Neural-network predictions:

We ran ML-DFT-r2SCAN on La2Pd3As (Fmmm) and found that its compression modulus is 93 GPa.
When Mg2NbRh3 (P4/mmm) is calculated with ML-DFT-r2SCAN, the compression modulus is 147 GPa.
We ran ML-r²SCAN+rVV10 on Nd6Gd3Se6Br10Cl5 (C2/c) and found that its compression modulus is 40.0 GPa.
We ran ML-r²SCAN+U on BiNb2O7 (P-31m) and found that its compression modulus is 135 GPa.
We ran ML-DFT-r2SCAN on SrNiPdAl5 (Imm2) and found that its compression modulus is 83 GPa.
When La4ZnAg7 (Pm) is calculated with ML-DFT-r2SCAN, the compression modulus is 61 GPa.
When ScHf8TiN12 (P-1) is calculated with ML-DFT-r2SCAN, the compression modulus is 226 GPa.
When HfTa2GaPd4 (P4/mmm) is calculated with ML-DFT-r2SCAN, the compression modulus is 195 GPa.
We ran ML-DFT-r2SCAN on Ca3Zn5In3Cu6Sn6 (P1) and found that its compression modulus is 70 GPa.
We ran ML-DFT-r2SCAN on Y9CrGe7 (P63/m) and found that its compression modulus is 72 GPa.
When DyBeV8NiO15 (C2/c) is calculated with ML-r²SCAN+U, the compression modulus is 192 GPa.
We ran ML-DFT-r2SCAN on La2CaN (Pnma) and found that its compression modulus is 37.1 GPa.